Estimated by a model fitted to DFT

With surrogate r²SCAN+rVV10, we obtain for the tetragonal PbTiO3 (100)/cubic Cu3TaSe4 (100) interface a work of interfacial separation of 1 J/m^2.